# Approximate values from a learned model for possibly hypothetical materials (not calculations)

NaCa2TcN4 (space group Pmn21) / ML-r2SCAN meta-GGA / bulk modulus 70 GPa
LaNbO4(010) (C2/c)/BN(0001) (P6_3/mmc) interface / ML-r²SCAN+rVV10 (remark: this method failed a lab check) / work of separation 0.4 J/m²
amorphous Mo97Ta3 oxide / ML-r²SCAN+rVV10 (remark: a learned potential made the glass) / formation energy -2.3 eV/atom
LiI(111) (Fm-3m)/BaZrO3(100) (Pm-3m) junction / ML-r²SCAN+rVV10 with HSE06 band edges / valence offset (film less substrate) 1.5 eV
Sn3Cu6Ta2Hf4Te3Se18 (0001) (space group P-6m2, No. 187) / ML-r2SCAN meta-GGA / surface energy 0.1 J/m²
Hf4Cr3Ag2Ge3O24 (space group C2, No. 5) / ML-HSE06 hybrid DFT / predicted band gap 2.0 eV
amorphous Ti41Al40Si19 oxide / ML-r²SCAN+rVV10 (remark: a learned potential made the glass) / formation energy -3.2 eV/atom
wurtz-stannite MgCu2SiSe4, P substituting for Se, in the growth limit that most favours this defect / ML-r²SCAN with HSE06 band edges (remark: further charges may be stable) / formation energy with Fermi level in mid gap 0.8 eV